Machine-learning estimates, not calculations

At the ML-estimated r2SCAN+rVV10 level, the tetragonal ZrS(001)/anti-ThCr2Si2-type Gd₂BiO₂(101) interface shows a W_sep of 0.93 J m⁻².

At the ML-estimated r2SCAN+rVV10 level, the cubic RhSi(100)/hexagonal Ru(0001) interface shows a W_sep of 4.12 J m⁻².

At the ML-estimated r2SCAN+rVV10 level, R-3m PdCoO2(01-12) on Fd-3m SrPd2(111) shows a W_sep of 1.9 J m⁻².

At the ML-estimated r2SCAN+rVV10 level, the tetragonal Mo₅Si₃(110)/rhombohedral NiS(112̄0) interface shows a W_sep of 3.06 J m⁻².